# Predictions of a model fitted to DFT for materials that may not exist (not calculations)

BeO(11$\bar{2}$0)/Ir(111) interface | ML-r2SCAN+rVV10 with HSE06 band edges | Schottky barrier to the conduction band 5.76 eV